Estimated by a model fitted to DFT

formula  symmetry  system  theory  result
rhombohedral LaAlO3  -  P_Al substitutional defect adjacent to the Na-on-La substitution  surrogate HSE06  binding energy for all-neutral constituents 8.71 eV
β-Ga2O3  C2/m  nearest-neighbour configuration of the Be interstitial and interstitial H  estimated HSE06  neutral-state association energy 0.45 eV
3C-SiC  -  one H atom in an interstitial position immediately neighbouring substitutional Zn on the C site  ML-HSE06  pair binding energy for a Fermi level at mid-gap 1.92 eV
silicon  -  nearest-neighbor pair of O replacing a Si atom and Ge at a Si site  ML-predicted HSE06  fixed-charge binding energy for Ge_Si(0) + O_Si(+1) → Ge_Si–O_Si(+1) 0.34 eV
litharge-type SnO  -  complex of Ga at a Sn site and Hf in place of one Sn atom  estimated HSE06  binding energy with the Fermi level at the conduction band's bottom 0.07 eV
monoclinic ZrO2  -  one Mn atom in place of a host Zr atom as a nearest neighbour of one Cl atom in place of a host O atom  ML-estimated HSE06  binding energy for all-neutral constituents 3.92 eV
germanium  -  substitutional As on the Ge sublattice paired with substitutional Te on the Ge sublattice  ML-estimated HSE06  binding energy of the complex formed via As_Ge(+1) + Te_Ge(+2) → As_Ge–Te_Ge(+3) -0.86 eV
zinc-blende BAs  -  substitutional tungsten on the boron sublattice paired with a vacancy on the boron site  ML-predicted HSE06  binding energy of the pair in charge state 0 2.44 eV